Surrogate-model predictions

Task: estimate the ML-DFT (r2SCAN) result for P(i) migration in α-quartz SiO2 (+3 charge state).
Answer: migration barrier 1.27 eV

Q: What does surrogate hybrid DFT (HSE06) give for a Mg–Cl defect pair (Mg(Si)–Cl(i)) in diamond cubic Si (space group Fd-3m) (remark: shallow levels aren't counted)?
A: The acceptor ionization energy (-1/0) is 0.52 eV.